Output of a DFT surrogate for materials that may not exist (not calculations):

formula; functional; remark; E_c − E_F at the interface [eV]
CoSi2(110) contact to 1L-InSe; ML-r2SCAN+rVV10 with HSE06 band edges; this method failed a lab check; 0.51
RuAl(110) contact to 1L-BiOCl; ML-r2SCAN+rVV10 with HSE06 band edges; this method failed a lab check; -0.26
PdBi2 contact to 1L-WSSe (S side down); ML-r2SCAN+rVV10 with HSE06 band edges; this method failed a lab check; 0.26
monolayer MoTe2 on Ti(10-11); ML-r2SCAN+rVV10 with HSE06 band edges; this method failed a lab check; 0.67
VN(100) contact to 1L-HfS2; ML-r2SCAN+rVV10 with HSE06 band edges; this method failed a lab check; 0.26
As(01-12) contact to 1L-GeS; ML-r2SCAN+rVV10 with HSE06 band edges; this method failed a lab check; 1.30
Ti2CCl2 contact to 1L-WSe2; ML-r2SCAN+rVV10 with HSE06 band edges; this method failed a lab check; 1.25
monolayer BiOBr on TiC(100); ML-r2SCAN+rVV10 with HSE06 band edges; this method failed a lab check; -0.20
PdBi2 contact to 1L-ZrSe3; ML-r2SCAN+rVV10 with HSE06 band edges; this method failed a lab check; 0.41
Ni(110) contact to 1L-SnO; ML-r2SCAN+rVV10 with HSE06 band edges; this method failed a lab check; 1.95
monolayer Sb2Te3 on IrTe2; ML-r2SCAN+rVV10 with HSE06 band edges; this method failed a lab check; 0.23
Bi(0001) contact to 1L-ZrSe2; ML-r2SCAN+rVV10 with HSE06 band edges; this method failed a lab check; 0.20